Estimates for ideal, clean interfaces

Within ML-r2SCAN+rVV10, the HoTl(110) [Pm3̄m]/NbAs(103) [I4₁md] interface is found to have an ideal work of separation of 2.15 J m-2.
the ZrSi(111) [Cmcm]/TbHg(100) [Pm3̄m] interface was studied in ML-r2SCAN+rVV10, where its ideal work of separation equals 2.55 J m-2.
Within ML-r2SCAN+rVV10, the TaC(100) [Fm3̄m]/ScAs(100) [Fm3̄m] interface is found to have an ideal work of separation of 1.11 J m-2.
Within ML-r2SCAN+rVV10, the SrPd₂(111) [Fd3̄m]/LaZn(111) [Pm3̄m] interface is found to have an ideal work of separation of 2.45 J m-2.
Within ML-r2SCAN+rVV10, Fm-3m YP(100) on P63/mmc Be(0001) is found to have an ideal work of separation of 1.28 J m-2.
Within ML-r2SCAN+rVV10, P-6m2 TaN(10-10) on Fm-3m Na2Se(111) (remark: this method failed a lab check: work of separation) is found to have an ideal work of separation of 0.44 J m-2.
the MnGa(001) [P4/mmm]/Cs₂PtCl₆(100) [Fm3̄m] interface was studied in ML-r2SCAN+rVV10 (remark: this method failed a lab check: work of separation), where its ideal work of separation equals 0.46 J m-2.
P4/mmm CuAu(101) on I4/mmm BaO2(001) was studied in ML-r2SCAN+rVV10 (remark: this method failed a lab check: work of separation), where its ideal work of separation equals 0.76 J m-2.
the YZn(100) [Pm3̄m]/NbN(101̄0) [P6̄m2] interface was studied in ML-r2SCAN+rVV10, where its ideal work of separation equals 3.16 J m-2.
Within ML-r2SCAN+rVV10, the NbC(100) [Fm3̄m]/YAg(100) [Pm3̄m] interface is found to have an ideal work of separation of 2.84 J m-2.
Within ML-r2SCAN+rVV10, P4132 Ta3Al2C(110) on P42/mnm Bi2MgO6(110) (remark: this method failed a lab check: work of separation) is found to have an ideal work of separation of 7.79 J m-2.
the RuTe₂(100) [Pa3̄]/Ag₂SiS₃(001) [P2₁/c] interface was studied in ML-r2SCAN+rVV10, where its ideal work of separation equals 0.71 J m-2.
Within ML-r2SCAN+rVV10, Im-3m V(100) on R-3 ZnSnF6(11-20) (remark: this method failed a lab check: work of separation) is found to have an ideal work of separation of 2.71 J m-2.
the LiO(101̄2) [P6₃/mmc]/Rb₂CaH₄(001) [I4/mmm] interface was studied in ML-r2SCAN+rVV10, where its ideal work of separation equals 0.68 J m-2.
Within ML-r2SCAN+rVV10, Ir(111)/ZnO(112̄0) (remark: this method failed a lab check: a work of adhesion's change between two substrates) is found to have an ideal work of separation of 1.53 J m-2.
Within ML-r2SCAN+rVV10, the Ti₂GaC(0001) [P6₃/mmc]/MoS₂(0001) [R3m] interface (remark: this method failed a lab check: work of separation) is found to have an ideal work of separation of 3.35 J m-2.
Within ML-r2SCAN+rVV10, the Ta₃Al₂C(110) [P4₁32]/Zn(101̄0) [P6₃/mmc] interface is found to have an ideal work of separation of 3.01 J m-2.
the Hf₃Te₂(001) [I4/mmm]/SrHg(100) [Pm3̄m] interface was studied in ML-r2SCAN+rVV10, where its ideal work of separation equals 1.06 J m-2.
Within ML-r2SCAN+rVV10, Na(110)/Y-terminated YB₂(112̄1) (remark: this method has passed no lab check, and failed one on pairs that react) is found to have an ideal work of separation of 0.79 J m-2.
the Ti₅Se₄(100) [I4/m]/BAs(110) [F4̄3m] interface was studied in ML-r2SCAN+rVV10 (remark: this method failed a lab check: work of separation), where its ideal work of separation equals 1.13 J m-2.
Within ML-r2SCAN+rVV10, the V₂AlC(0001) [P6₃/mmc]/ErMg(100) [Pm3̄m] interface is found to have an ideal work of separation of 3.16 J m-2.
Within ML-r2SCAN+rVV10, the CoB(210) [Pnma]/YB₆(110) [Pm3̄m] interface is found to have an ideal work of separation of 3.31 J m-2.
the Bi₂O₂Se(112) [I4/mmm]/SrIn₂O₄(100) [Pnma] interface was studied in ML-r2SCAN+rVV10, where its ideal work of separation equals 1.6 J m-2.
Fm-3m PmPo(100) on 4H SiC(11-20) was studied in ML-r2SCAN+rVV10 (remark: this method failed a lab check: work of separation), where its ideal work of separation equals 1.64 J m-2.